Properties predicted by machine learning for known or invented materials (not simulated directly)

With ML-r2SCAN+rVV10 with HSE06 band edges, we obtain for P21/c Bi2O3(010) on R-3 CaSnO3(0001) a hole barrier from Bi2O3 into CaSnO3 of 1.11 eV.

With ML-r2SCAN+rVV10 with HSE06 band edges, we obtain for rhombohedral barium hexafluorogermanate (01-12) on top of silicon carbide (110) [F-43m] a hole barrier from BaGeF6 into SiC of -5.50 eV.

With ML-r2SCAN+rVV10 with HSE06 band edges, we obtain for tetragonal Ba2ZnN2(001) on top of orthorhombic Bi2GeO5(110), lattice match 3 a hole barrier from Ba2ZnN2 into Bi2GeO5 of 2.64 eV.

With ML-r2SCAN+rVV10 with HSE06 band edges, we obtain for cubic zinc sulfide (100) on top of rhombohedral KPrO2(10-14) (remark: 4f levels left out) a hole barrier from ZnS into KPrO2 of 0.94 eV.

With ML-r2SCAN+rVV10 with HSE06 band edges, we obtain for hexagonal zinc oxide (11-20) on top of tetragonal copper indium sulfide (110) a hole barrier from ZnO into CuInS2 of -1.51 eV.

With ML-r2SCAN+rVV10 with HSE06 band edges, we obtain for P4mm BaTiO3(100) on P-3m1 SrMg2N2(10-11) a hole barrier from BaTiO3 into SrMg2N2 of -1.72 eV.

With ML-r2SCAN+rVV10 with HSE06 band edges, we obtain for Fm-3m Xe(100) on Fd-3m Si(110), fit 4 a hole barrier from Xe into Si of -2.92 eV.

With ML-r2SCAN+rVV10 with HSE06 band edges, we obtain for hexagonal indium nitride (10-10) on top of indium monoselenide (0001) [P63/mmc] a hole barrier from InN into InSe of 0.07 eV.

Calculations on Fm-3m KF(100) on I-4 InPS4(100) with ML-r2SCAN+rVV10 with HSE06 band edges yield a hole barrier from KF into InPS4 of -0.42 eV.

With ML-r2SCAN+rVV10 with HSE06 band edges, we obtain for trigonal CaMg2Sb2(0001) on top of hexagonal aluminum nitride (10-10) a hole barrier from CaMg2Sb2 into AlN of 2.67 eV.

Calculations on I41/amd ZrSiO4(100) on P21 Te2O5(001) with ML-r2SCAN+rVV10 with HSE06 band edges yield a hole barrier from ZrSiO4 into Te2O5 of -0.44 eV.

Calculations on Pn-3m Cu2O(110) on F-43m BeSe(110) with ML-r2SCAN+rVV10 with HSE06 band edges yield a hole barrier from Cu2O into BeSe of 0.85 eV.

With ML-r2SCAN+rVV10 with HSE06 band edges, we obtain for β-K2SO4(100) on top of monoclinic lutetium niobate (010) a hole barrier from K2SO4 into LuNbO4 of 0.37 eV.

With ML-r2SCAN+rVV10 with HSE06 band edges, we obtain for tetragonal gold(I) iodide (001) on top of hexagonal molybdenum diselenide (0001) a hole barrier from AuI into MoSe2 of 0.06 eV.

With ML-r2SCAN+rVV10 with HSE06 band edges, we obtain for Fm-3m RbF(100) on R3m InGaZnO4(11-20) a hole barrier from RbF into InGaZnO4 of -2.61 eV.

With ML-r2SCAN+rVV10 with HSE06 band edges, we obtain for monoclinic lead sesquioxide (10-1) on top of cubic yttrium nitride (100), lattice match 2 a hole barrier from Pb2O3 into YN of -1.21 eV.

With ML-r2SCAN+rVV10 with HSE06 band edges, we obtain for Pnma MoO3(100) on P63/mmc InSe(0001) a hole barrier from MoO3 into InSe of -2.82 eV.

With ML-r2SCAN+rVV10 with HSE06 band edges, we obtain for Fm-3m YN(100) on Fm-3m PbSe(111) a hole barrier from YN into PbSe of -0.37 eV.

With ML-r2SCAN+rVV10 with HSE06 band edges, we obtain for tetragonal InGaSb2(100) [zincblende (110)] on top of cubic silicon(100), lattice match 3 a hole barrier from InGaSb2 into Si of 0.34 eV.

Calculations on P42/mnm ZnSb2O6(100) on Fm-3m RbH(100) with ML-r2SCAN+rVV10 with HSE06 band edges yield a hole barrier from ZnSb2O6 into RbH of -2.87 eV.

With ML-r2SCAN+rVV10 with HSE06 band edges, we obtain for tetragonal zinc diphosphide (001) on top of tetragonal Ga2AsP(100) [zincblende (110)], lattice match 4 a hole barrier from ZnP2 into Ga2AsP of -0.50 eV.

Calculations on tetragonal silver indium selenide (110) on top of tetragonal boron arsenate (100) with ML-r2SCAN+rVV10 with HSE06 band edges yield a hole barrier from AgInSe2 into BAsO4 of 5.44 eV.

With ML-r2SCAN+rVV10 with HSE06 band edges, we obtain for hexagonal lanthanum fluoride selenide (10-14) on top of cubic barium magnesium tungstate (110) a hole barrier from LaSeF into Ba2MgWO6 of 1.89 eV.

With ML-r2SCAN+rVV10 with HSE06 band edges, we obtain for P4/nmm BaHBr(001) on R-3m LaCuO2(11-20) a hole barrier from BaHBr into LaCuO2 of -0.88 eV.

With ML-r2SCAN+rVV10 with HSE06 band edges, we obtain for tetragonal zirconia(001) on top of tetragonal zirconia(100) a hole barrier from the film into the substrate of -0.32 eV.

Calculations on tetragonal Bi2OS2(001) on top of tetragonal BaHfN2(001) with ML-r2SCAN+rVV10 with HSE06 band edges yield a hole barrier from Bi2OS2 into BaHfN2 of -0.93 eV.

With ML-r2SCAN+rVV10 with HSE06 band edges, we obtain for chalcopyrite CaGeN2(001) on top of monoclinic gallium telluride (20-1) a hole barrier from CaGeN2 into GaTe of -0.80 eV.

Calculations on R-3m Bi2Se3(0001) on F-43m InP(111)B with ML-r2SCAN+rVV10 with HSE06 band edges yield a hole barrier from Bi2Se3 into InP of -0.85 eV.

With ML-r2SCAN+rVV10 with HSE06 band edges, we obtain for h-YInO3(10-10) on top of cubic indium arsenide (100) a hole barrier from YInO3 into InAs of -2.65 eV.

With ML-r2SCAN+rVV10 with HSE06 band edges, we obtain for cubic aluminum arsenide (110) on top of monoclinic arsenic telluride (001) a hole barrier from AlAs into As2Te3 of -0.52 eV.

With ML-r2SCAN+rVV10 with HSE06 band edges, we obtain for marcasite-type osmium diantimonide (010) on top of orthorhombic ScAlN2(010) [wurtzite (10-10)], lattice match 2 a hole barrier from OsSb2 into ScAlN2 of 1.46 eV.

With ML-r2SCAN+rVV10 with HSE06 band edges, we obtain for cubic potassium hexachlorostannate (110) on top of trigonal Ge2As2Te5(0001) a hole barrier from K2SnCl6 into Ge2As2Te5 of -3.54 eV.